ML-r²SCAN+rVV10 predicts that a Ti(0001)/RbHoS2(10-11) stack (remark: this method failed a lab check) has a W_sep of 1.18 J/m2.